ML estimates for real and hypothetical materials (not first-principles results).

formula	method	areal energy density of the interface [J m-2]
ErAs on Si(111), with segregated Er	ML-r²SCAN	0.39
CoAl contact on AlP(110)	ML-r²SCAN	1.47
Y contact on AlP(110)	ML-r²SCAN	-2.06
YGa on GaN(0001)	ML-r²SCAN	0.72
V<sub>3</sub>Sn contact on InGaAs<sub>2</sub>(110)	ML-r²SCAN	0.66
Pd2Ge on Si(110)	ML-r²SCAN	0.43
V3Rh on AlGaN2(10-10)	ML-r²SCAN	1.68
TaV<sub>2</sub> contact on 4H-SiC(0001)	ML-r²SCAN	0.75
Tm contact on GaN(10-10)	ML-r²SCAN	-3.33
RhO2 on α-Ga2O3(0001)	ML-r²SCAN	1.42
ScPd<sub>2</sub>Ga contact on Ga<sub>2</sub>AsP(001)	ML-r²SCAN	0.59
PtIn2 on H-terminated diamond(111)	ML-r²SCAN	-0.05
Ni<sub>3</sub>Si contact on Ga<sub>2</sub>AsP(110)	ML-r²SCAN	1.15
Sc3CoC4 on AlSb(110)	ML-r²SCAN	0.34
BeAu contact on H-terminated diamond(111)	ML-r²SCAN	-0.03
Ni2In on GaAs(001)	ML-r²SCAN	0.40
YCu2 on GaN(10-10)	ML-r²SCAN	0.01
WSi2 on CdS(0001)	ML-r²SCAN	1.73
Ag<sub>3</sub>In contact on Ge(001)	ML-r²SCAN	0.71
Ir<sub>2</sub>Si contact on N-terminated diamond(001)	ML-r²SCAN	3.54
Ca<sub>2</sub>N contact on AlSb(001)	ML-r²SCAN	-0.61
PdTe<sub>2</sub> contact on CdS(0001)	ML-r²SCAN	0.57
GdSi contact on AlSb(110)	ML-r²SCAN	0.24
Nb<sub>2</sub>AlC contact on c-BN(001)	ML-r²SCAN	2.81